Approximate values from a learned model for materials that may not exist (not simulated directly)

Compound & Space group & System & Method & Remark & Result \\
\hline
glassy 77.3ZnO–11.7Y$_{2}$O$_{3}$–11La$_{2}$O$_{3}$ (mol%) & - & - & ML-r2SCAN+rVV10 & a learned potential made the glass & formation energy -2.45 eV/atom \\
Cu$_{3}$InS$_{4}$ & I-42m & - & ML-r2SCAN+D4, from the Fermi surface & - & mean plasma frequency 3.59 eV \\
NaGe$_{3}$N$_{3}$ & Pmmn & - & ML-DFT (r2SCAN) & - & shear modulus 48.7 GPa \\
ZnN$_{2}$ & Pmmn & sulfur dopant on a nitrogen site, in the growth that favours it most & ML-r2SCAN with HSE06 band edges & further charges may be stable & formation energy with Fermi level in mid gap 2.86 eV \\
Na$_{3}$Zn$_{2}$SbS$_{6}$ & C2/m & (101)-oriented surface & ML-DFT (r2SCAN) & - & surface energy 0.31 J/m² \\
Fd-3m YNi2(110) on C2/m As2Te3(100) & - & - & ML-r2SCAN+rVV10 with HSE06 band edges & this method failed a lab check & electron barrier 0.23 eV \\
NiZn$_{3}$O$_{4}$ & Cm & interstitial fluorine atom & an ML model of the study of a defect (r2SCAN, against HSE06's band edges) & further charges may be stable & defect's formation energy in mid-gap, under the growth that favours it 1.84 eV \\
amorphous Al$_{0.8}$B$_{0.2}$O$_{1.5}$/GaP interface & - & - & ML-r2SCAN with hybrid band edges & a learned potential made the glass; this method failed a lab check & electron barrier 2.16 eV \\
bilayer TaTe2 & - & - & ML-r2SCAN+rVV10 & this method failed a lab check & work of separation 0.413 J/m² \\
In$_{5}$H$_{6}$Pd$_{11}$ & P6$_{3}$/mmc & - & ML-DFT (r2SCAN) & - & predicted band gap 0.00 eV \\
AuP$_{2}$O$_{6}$ & C2/c & - & ML-DFT (r2SCAN) & without LO-TO splitting & top optical phonon 1294 cm⁻¹ \\
CsCaPSe$_{4}$ & P2$_{1}$/m & barium dopant on a cesium site, in the growth that favours it most & ML-r2SCAN+rVV10 with HSE06 band edges & further charges may be stable & formation energy with Fermi level in mid gap 0.88 eV \\